Estimated by a model fitted to DFT

1. R-3m B(10-11) on Pnma BiF3(100): surrogate r2SCAN+rVV10 work of separation (WoS) 2.93 J/m^2
2. FeRh (110) on top of BaZnO2 (01-12): surrogate r2SCAN+rVV10 (remark: this method failed a lab check: work of separation) work of separation (WoS) 1.68 J/m^2
3. ThGe (100) on top of cubic CdS (110): surrogate r2SCAN+rVV10 (remark: this method failed a lab check: work of separation) work of separation (WoS) 1.01 J/m^2
4. Ba2ZnBi2 (010) on top of Sc4C3 (100): surrogate r2SCAN+rVV10 work of separation (WoS) 1.14 J/m^2
5. ZnP2 (001) on top of AgTaF6 (001): surrogate r2SCAN+rVV10 work of separation (WoS) 0.83 J/m^2
6. Fm-3m Ir2P(100) on F-43m AlAs(110): surrogate r2SCAN+rVV10 (remark: this method failed a lab check: work of separation) work of separation (WoS) 3.45 J/m^2
7. rock-salt NbN (100) on top of Sr2Ge (100): surrogate r2SCAN+rVV10 (remark: this method failed a lab check: work of separation) work of separation (WoS) 0.79 J/m^2
8. P4/nmm InBi(001) on Pm-3m HfIr3(100): surrogate r2SCAN+rVV10 work of separation (WoS) 3 J/m^2
9. orthorhombic SrZrO3 (010) on top of MgO (100): surrogate r2SCAN+rVV10 work of separation (WoS) 2.02 J/m^2
10. Cu3Al (100) on top of Cr (110): surrogate r2SCAN+rVV10 work of separation (WoS) 3.65 J/m^2
11. KTaO3 (110) on top of XeF4 (10-2): surrogate r2SCAN+rVV10 work of separation (WoS) 1.86 J/m^2
12. TaRuSb (110) on top of cubic C (110): surrogate r2SCAN+rVV10 work of separation (WoS) 4.23 J/m^2